Mo$_{46}$Co$_{29}$P$_{25}$ amorphous alloy; ML-r²SCAN (remark: a learned potential made the glass); density 8.63 g/cc
Pd in Fm-3m, dilute Ag solute; ML-r²SCAN; ΔH$_{sol}$ (elemental solute reference) -0.01 eV
InAs/In$_{0.375}$Al$_{0.625}$As$_{0.5}$Sb$_{0.5}$ heterojunction, pseudomorphic on GaSb(001); ML-HSE06 with spin–orbit coupling (remark: this method failed a lab check); conduction band offset E$_{c}$(second layer) − E$_{c}$(first layer) 1.03 eV
monoclinic MgBe$_{2}$S$_{3}$ in Cc, No. 9, Li dopant on a Be site; an ML model of the study of a defect (r2SCAN, against HSE06's band edges) (remark: further charges may be stable); defect formation energy at mid-gap under the most favorable growth conditions 0.06 eV
tetragonal CaSrMg in I4mm, No. 107; ML-r²SCAN; plasma frequency 4.34 eV
IrSn$_{2}$–InAlAs$_{2}$(110) interface; ML-r²SCAN; interfacial energy σ 0.86 J/m^2
trigonal PCu$_{6}$Zn$_{5}$ in P$\bar{3}$m1, No. 164; ML-r2SCAN, quasi-harmonic to first order; mean linear thermal expansion coefficient at 300 K from r2SCAN 20.7 ppm/K
monoclinic PaTa$_{7}$Sb$_{8}$O$_{32}$ in Cc, No. 9; ML-r²SCAN (remark: without LO-TO splitting); highest-frequency Γ mode without LO–TO splitting 935 cm⁻¹
Sc8Ta3Fe3Si8 in C2; ML-r²SCAN; bulk modulus B 123 GPa
I4/mmm Ba$_{2}$ZnN$_{2}$(001)/Fm$\bar{3}$m RbCl(100) heterostructure; ML-r2SCAN+rVV10 with HSE06 band edges; valence band offset E$_{v}$(film) − E$_{v}$(substrate) 4.49 eV
double-layer GeAsSe; ML-r2SCAN+rVV10 (remark: this method failed a lab check); work of adhesion 0.272 J/m^2
triclinic BaAlO$_{2}$(O$_{2}$) in P$\bar{1}$, No. 2, neutral vacant O site, O-rich growth conditions; ML-r²SCAN; defect formation enthalpy ΔH$_{f}$ 0.27 eV
tetragonal Mg$_{4}$BiPO in I4mm, No. 107; ML-HSE; optical dielectric constant 8.7
PtTe/single-layer WSe$_{2}$ junction; ML-r2SCAN+rVV10 with HSE06 band edges (remark: this method failed a lab check); electron Schottky barrier 1.25 eV
monoclinic cobalt(IV) oxide in C2/m, No. 12, neutral vacant Co site, Co-rich growth conditions; ML-r2SCAN+U; defect formation enthalpy ΔH$_{f}$ 6.37 eV
triclinic Zn$_{3}$Cr$_{3}$BrCl$_{2}$O$_{15}$ in P$\bar{1}$, No. 2; ML-r2SCAN+U and HSE06; optical dielectric constant 3.80